Estimated by a model fitted to DFT

Formula, Space group, System, Functional, Result
InGaZnO4, P2/m, "Ag replacing a Zn atom paired with interstitial O, an ordered alloy", surrogate HSE06, pair binding energy (Ag_Zn(0) + O_i(0) → Ag_Zn–O_i(0)) 0.51 eV
beta-Si3N4, -, C at a N site next to a Ca_Si substitution, surrogate HSE06, fixed-charge binding energy (q = 0) 1.59 eV
monoclinic HfO2, P21/c, Ta substituting for Hf beside Br substituting for O, ML-estimated HSE06, binding energy in the neutral charge state 0.96 eV
cubic GaAs, -, substitutional Ge on the Ga site as a nearest neighbour of Zn substituting for Ga, estimated HSE06, binding energy of the neutral pair 1.64 eV
wurtzite AlN, P63mc, nearest-neighbor pair of manganese in place of one aluminum atom and manganese in place of one aluminum atom, surrogate HSE06, fixed-charge binding energy (q = +1) 0.44 eV
h-BN, P63/mmc, Al atom occupying a B site next to a Na_B substitution, surrogate HSE06, binding energy at E_F = the valence band's top 1.43 eV
monoclinic ZrO2, -, Te in place of one O atom beside C replacing an O atom, ML-HSE06, energy released by the reaction C_O(0) + Te_O(0) → C_O–Te_O(0) 1.93 eV
zinc-blende AlAs, F-43m, carbon at an arsenic site next to substitutional tin on the aluminum sublattice, surrogate HSE06, binding energy of the 0 complex 0.57 eV
α-Al2O3, -, Sb_Al substitutional defect paired with C at a site normally held by O at nearest-neighbour distance, estimated HSE06, binding energy (positive if they attract) (Fermi level at mid-gap) 2.99 eV
α-quartz SiO2, -, F atom at an interstitial site next to interstitial Na, ML-estimated HSE06, binding energy (positive if they attract) (Fermi level at mid-gap) 1.41 eV
hexagonal GaN, -, first-neighbour pair formed by interstitial H and an interstitial Ga atom, ML-estimated HSE06, "complex binding energy, Ga_i(+1) + H_i(-1) → Ga_i–H_i(0) 1.77 eV"
wurtzite ZnO, P63mc, Ge_Zn-In_Zn pair, ML-predicted HSE06, binding energy in the neutral charge state 0.07 eV